Machine-learning estimates, not calculations

ML-estimated r2SCAN+rVV10 run on MnPd(101)/Pd(100) finished: work of separation = 3.89 J/m²
ML-estimated r2SCAN+rVV10 run on Au(001)/Ti-terminated Ti2SnC(0001) interface (remark: this method has passed no lab check, and failed one on pairs that react) finished: work of separation = 4.34 J/m²
ML-estimated r2SCAN+rVV10 run on KBr(110)/K2Pt(110) finished: work of separation = 0.41 J/m²
ML-estimated r2SCAN+rVV10 run on Fm-3m NbN(100) on F-43m ScPtSb(100) (remark: this method failed a lab check: work of separation) finished: work of separation = 1.64 J/m²
ML-estimated r2SCAN+rVV10 run on TlAgTe(100)/LiO(10-10) finished: work of separation = 0.49 J/m²
ML-estimated r2SCAN+rVV10 run on Pd3Sn(111)/NiB(110) finished: work of separation = 2.86 J/m²
ML-estimated r2SCAN+rVV10 run on BAs(111)B/CuRhO2(10-14) finished: work of separation = 3.08 J/m²
ML-estimated r2SCAN+rVV10 run on PdGa(110)/AgCl(110) (remark: this method failed a lab check: work of separation) finished: work of separation = 1.27 J/m²
ML-estimated r2SCAN+rVV10 run on Ce(001)/Ni2Si(100) interface (remark: this method has passed no lab check, and failed one on pairs that react) finished: work of separation = 3.44 J/m²
ML-estimated r2SCAN+rVV10 run on LiC(101)/IrSb3(110) finished: work of separation = 0.76 J/m²
ML-estimated r2SCAN+rVV10 run on SnF4(001)/KNbO3(100) finished: work of separation = 0.39 J/m²
ML-estimated r2SCAN+rVV10 run on CoPt(100)/TaSe3(10-1) finished: work of separation = 1.34 J/m²
ML-estimated r2SCAN+rVV10 run on Ta2Ni(110)/Mg2PN3(100) (remark: this method failed a lab check: work of separation) finished: work of separation = 2.22 J/m²
ML-estimated r2SCAN+rVV10 run on Ni3Sn4(001)/PtSe2(0001) finished: work of separation = 0.85 J/m²
ML-estimated r2SCAN+rVV10 run on TbTe(100)/LiTa3O8(010) (remark: this method failed a lab check: work of separation) finished: work of separation = 1.04 J/m²
ML-estimated r2SCAN+rVV10 run on LaCu2(0001)/Ni3B(010) finished: work of separation = 3.86 J/m²
ML-estimated r2SCAN+rVV10 run on Pm-3m TmTl(111) on Fm-3m PtIn2(111) finished: work of separation = 1.98 J/m²
ML-estimated r2SCAN+rVV10 run on Pd7Se2(001)/LaCd(100) finished: work of separation = 4.39 J/m²
ML-estimated r2SCAN+rVV10 run on PtSn(10-10)/PbClF(001) (remark: this method failed a lab check: work of separation) finished: work of separation = 0.31 J/m²
ML-estimated r2SCAN+rVV10 run on Ta2Te3(20-1)/WP2(010) finished: work of separation = 0.33 J/m²
ML-estimated r2SCAN+rVV10 run on ZnGeN2(100)/MgCN2(01-12) finished: work of separation = 1.59 J/m²
ML-estimated r2SCAN+rVV10 run on KZnF3(100)/SnSe2(0001) finished: work of separation = 0.25 J/m²
ML-estimated r2SCAN+rVV10 run on Co2MnSi(110)/CaF2(110) (remark: this method failed a lab check: work of separation) finished: work of separation = 0.74 J/m²
ML-estimated r2SCAN+rVV10 run on P63/mmc Ru(0001) on R3m BaTiO3(11-20) (remark: this method failed a lab check: work of separation) finished: work of separation = 1.36 J/m²
ML-estimated r2SCAN+rVV10 run on MoP(0001)/BaZnF4(010) (remark: this method failed a lab check: work of separation) finished: work of separation = 0.86 J/m²
ML-estimated r2SCAN+rVV10 run on LaMg3(100)/NbGa3(112) finished: work of separation = 2.35 J/m²
ML-estimated r2SCAN+rVV10 run on CuTe(001)/PbF2(110) (remark: this method failed a lab check: work of separation) finished: work of separation = 0.24 J/m²
ML-estimated r2SCAN+rVV10 run on YB12(110)/Li2Te(110) (remark: this method failed a lab check: work of separation) finished: work of separation = 1.03 J/m²
ML-estimated r2SCAN+rVV10 run on Fddd TiSi2(010) on Pm-3m PrMg(111) finished: work of separation = 2.61 J/m²
ML-estimated r2SCAN+rVV10 run on Pm-3m VRh3(100) on Fm-3m TiC(100) finished: work of separation = 4.08 J/m²
ML-estimated r2SCAN+rVV10 run on P-3m1 Ni2In3(01-11) on Fm-3m ZrN(100) finished: work of separation = 1.55 J/m²
ML-estimated r2SCAN+rVV10 run on MgF2(100)/tetragonal PbTiO3(100) finished: work of separation = 0.69 J/m²